Surrogate-model predictions (not simulated directly).

With ML-r²SCAN+rVV10, we obtain for amorphous B60S28Zr12 oxide (remark: a learned potential made the glass) a Young's modulus of 45 GPa.

Calculations on amorphous HfC (atomic ratio Hf:C = 64:36, ρ = 2.312 g/cm³) with ML-r²SCAN+rVV10 (remark: a learned potential made the glass) yield a Young's modulus of 165 GPa.

With ML-r²SCAN+rVV10, we obtain for amorphous Ag39Hf26S35 (remark: a learned potential made the glass) a Young's modulus of 65 GPa.

Calculations on amorphous Si–Te–Ti–O (18.3 at.% Si, 10.7 at.% Te, 4.3 at.% Ti and 66.7 at.% O) with ML-r²SCAN+rVV10 (remark: a learned potential made the glass) yield a Young's modulus of 57 GPa.

Calculations on amorphous Zn64Sb21W15 oxide with ML-r²SCAN+rVV10 (remark: a learned potential made the glass) yield a Young's modulus of 83 GPa.

Calculations on amorphous Si–B–O (18.8 at.% Si, 17.4 at.% B and 63.8 at.% O) with ML-r²SCAN+rVV10 (remark: a learned potential made the glass) yield a Young's modulus of 40 GPa.

With ML-r²SCAN, we obtain for amorphous Ir26Fe35B39 (remark: a learned potential made the glass; the modulus is about 15% above a fully relaxed glass's) a Young's modulus of 188 GPa.

Calculations on amorphous Si8Ta8Te44In40 with ML-r²SCAN+rVV10 (remark: a learned potential made the glass) yield a Young's modulus of 32 GPa.

With ML-r²SCAN+rVV10, we obtain for amorphous B–Ta–Si–O (15.3 at.% B, 11.9 at.% Ta, 6.8 at.% Si and 66.1 at.% O) (remark: a learned potential made the glass) a Young's modulus of 59 GPa.

Calculations on amorphous Hf–B–Y–O–N (22.7 at.% Hf, 12.8 at.% B, 5.8 at.% Y, 29.3 at.% O and 29.3 at.% N) with ML-r²SCAN+rVV10 (remark: a learned potential made the glass) yield a Young's modulus of 134 GPa.

Calculations on amorphous Ti72Sn28 oxide with ML-r²SCAN+rVV10 (remark: a learned potential made the glass) yield a Young's modulus of 123 GPa.

Calculations on amorphous GeSbSeS (atomic ratio Ge:Sb:Se:S = 26:7:50:17) with ML-r²SCAN+rVV10 (remark: a learned potential made the glass) yield a Young's modulus of 16 GPa.

With ML-r²SCAN, we obtain for amorphous NiTaAl (atomic ratio Ni:Ta:Al = 50:34:16) (remark: a learned potential made the glass; the modulus is about 15% above a fully relaxed glass's) a Young's modulus of 147 GPa.

Calculations on amorphous Zr–W–In–O (16.4 at.% Zr, 8.5 at.% W, 6.6 at.% In and 68.4 at.% O) with ML-r²SCAN+rVV10 (remark: a learned potential made the glass) yield a Young's modulus of 92 GPa.

With ML-r²SCAN+rVV10, we obtain for amorphous In–Sn–Ta–O (29.9 at.% In, 5.3 at.% Sn, 2.7 at.% Ta and 62.1 at.% O) (remark: a learned potential made the glass) a Young's modulus of 110 GPa.

With ML-r²SCAN+rVV10, we obtain for amorphous Al–Si–Ca–O–N (17.2 at.% Al, 12.6 at.% Si, 12.1 at.% Ca, 48.2 at.% O and 9.9 at.% N) (remark: a learned potential made the glass) a Young's modulus of 106 GPa.

Calculations on amorphous Fe44Zr26Si15W15 oxide with ML-r²SCAN+rVV10 (remark: a learned potential made the glass) yield a Young's modulus of 80 GPa.

Calculations on amorphous Y–Si–B–O (16.7 at.% Y, 14.1 at.% Si, 6.3 at.% B and 62.8 at.% O) with ML-r²SCAN+rVV10 (remark: a learned potential made the glass) yield a Young's modulus of 88 GPa.

With ML-r²SCAN+rVV10, we obtain for amorphous Ti63Ta20W13Hf4 oxide (remark: a learned potential made the glass) a Young's modulus of 97 GPa.

With ML-r²SCAN+rVV10, we obtain for amorphous HfTeSe (atomic ratio Hf:Te:Se = 33:56:11) (remark: a learned potential made the glass) a Young's modulus of 36 GPa.

Calculations on amorphous Hf68Ge17Nb15 oxide with ML-r²SCAN+rVV10 (remark: a learned potential made the glass) yield a Young's modulus of 121 GPa.

With ML-r²SCAN+rVV10, we obtain for amorphous Ga–In–W–Zn–O (22.9 at.% Ga, 7.6 at.% In, 4.2 at.% W, 3.4 at.% Zn and 61.8 at.% O) (remark: a learned potential made the glass) a Young's modulus of 96 GPa.

Calculations on amorphous In27Sb5Te32Se36 with ML-r²SCAN+rVV10 (remark: a learned potential made the glass) yield a Young's modulus of 26 GPa.

Calculations on amorphous Si–Hf–O (28.7 at.% Si, 4.7 at.% Hf and 66.7 at.% O) with ML-r²SCAN+rVV10 (remark: a learned potential made the glass) yield a Young's modulus of 69 GPa.